Learned estimates of DFT results for possibly hypothetical materials (not calculations)

We ran ML-HSE06 on orthorhombic GaBi3O6 in Cmc21 and found that its estimated electronic band gap is 3.62 eV.
When Li2Cr4SiW4O21 in P-1 is calculated with ML-HSE06+D3, the estimated electronic band gap is 3.49 eV.
We ran ML-HSE06 on orthorhombic RhOF in Pmmn and found that its estimated electronic band gap is 1.91 eV.
When tetragonal Cd2CrF6 in P42/mnm is calculated with ML-HSE06, the estimated electronic band gap is 1.84 eV.
When orthorhombic K2FeAlO4 in C2221 is calculated with ML-HSE06, the estimated electronic band gap is 4.57 eV.
When cubic RbK2Bi in Fm-3m is calculated with ML-HSE06, the estimated electronic band gap is 1.01 eV.
When tetragonal Ru7Zr8WO32 in I-42m is calculated with ML-HSE06, the estimated electronic band gap is 1.32 eV.
When tetragonal CuCoMo4O10 in P42/nbc is calculated with ML-HSE06, the estimated electronic band gap is 0.60 eV.
We ran an ML model of an optimally tuned hybrid with spin-orbit coupling on monoclinic Ca2LaBiO6 in P21/c and found that its estimated electronic band gap is 4.23 eV.
When orthorhombic Cs2W2O7 in Cmce is calculated with ML-HSE06, the estimated electronic band gap is 5.56 eV.
When tetragonal CdIn2SnP4 in I-4 is calculated with ML-HSE06, the estimated electronic band gap is 1.24 eV.
When LiScGe in F-43m is calculated with ML-HSE06, the estimated electronic band gap is 0.98 eV.
When SnSeS in C2/m is calculated with ML-HSE06, the estimated electronic band gap is 1.45 eV.
We ran ML-DD-RSH-CAM with spin-orbit coupling on hexagonal HgZn2S3 in P-6m2 and found that its estimated electronic band gap is 2.30 eV.
We ran ML-DD-RSH-CAM with spin-orbit coupling on monoclinic C14H20N2O2 in P21/c and found that its estimated electronic band gap is 6.15 eV.
We ran ML-HSE06 on cubic ZnCuBi4Te8 in F-43m and found that its estimated electronic band gap is 0.00 eV.